Estimates for ideal, clean interfaces

With ML-estimated r²SCAN+rVV10, we obtain for Fd-3m ScNi2(100) on Pm-3m LaSn3(111) a work per unit area to separate the interface into two free surfaces of 2.48 J/m^2. Calculations on C2/m Nb2Se (001)/P6_3mc CdBr2 (0001) with ML-estimated r²SCAN+rVV10 (remark: this method failed a lab check: work of separation) yield a work per unit area to separate the interface into two free surfaces of 0.4 J/m^2. With ML-estimated r²SCAN+rVV10, we obtain for I4/mcm Hf2Si (001)/Pmmn CuTe (001) a work per unit area to separate the interface into two free surfaces of 2.41 J/m^2. Calculations on Pmmn RuB2(100) on P-3m1 CaMg2Sb2(0001) with ML-estimated r²SCAN+rVV10 (remark: this method failed a lab check: work of separation) yield a work per unit area to separate the interface into two free surfaces of 1.7 J/m^2.